Values estimated by a neural network for real and hypothetical materials (not calculations).

tetragonal LaPO4 (lanthanum orthophosphate) (space group I41/a) / ML-r2SCAN+rVV10 / bulk elastic modulus 145 GPa
monoclinic Zn2Si2As3P (space group C2), B_P defect, at the allowed chemical potentials that minimize its formation energy / ML-r2SCAN with HSE06 band edges (remark: further charges may be stable) / defect formation energy at mid-gap 1.9 eV
rhombohedral LiBeTiF7 (space group R3) / ML-r²SCAN / average electron effective mass 38 m0
triclinic Ca2FeMoO6 (space group P-1), neutral V_O defect, under oxygen-rich conditions / ML-r²SCAN / formation energy E_f 4.5 eV